# Learned estimates of DFT results (not calculations)

Ta2Ni (101) contact to YPtSb (110) / ML-r2SCAN+rVV10 with HSE06 band edges (remark: this method failed a lab check) / electron Schottky barrier: 0.68 eV
MgPd (110) contact to BaO (100) / ML-r2SCAN+rVV10 with HSE06 band edges (remark: this method failed a lab check) / electron Schottky barrier: 0.65 eV